Calculated results with some random noise added

Crystal, Space group, Case, Theory, Remark, Result
α-quartz SiO2, P3221, C on O's site next to Mg on Si's site, approximate HSE06 hybrid DFT, -, transition level ε(1−/2−) measured from the VBM 5.32 eV
baddeleyite-type HfO2, -, N at the O position complexed with F at the O position (N(O)–F(O)), approximate HSE06 hybrid DFT, -, transition level ε(5+/3+) measured from the VBM 0.97 eV
4H-SiC, -, Si monovacancy complexed with Al at the Si position (V(Si)–Al(Si)), approximate HSE06 hybrid DFT, Al_Si–v_Si(-4) may not be converged; Al_Si–v_Si can rearrange into a lower defect; v_Si can rearrange into a lower defect, association energy for (Al(Si)–V(Si)) (q = -4) from Al(Si) (q = -1) + V(Si) (q = -3) (positive means attraction) -0.99 eV